# Approximate values from a learned model (not calculations)

Within ML-r²SCAN+rVV10, amorphous Al-B-O-N (cation ratio Al:B = 74:26, N/(N+O) = 0.85) (remark: a learned potential made the glass) is found to have a per-atom formation energy of -1.52 eV per atom.